formula	method	remark	work of separation [J/m²]
hexagonal CdSe (11$\bar{2}$0)/rhombohedral RbNdS$_{2}$ (10$\bar{1}$4), coincidence cell 2	ML-r2SCAN+rVV10	this method failed a lab check	0.48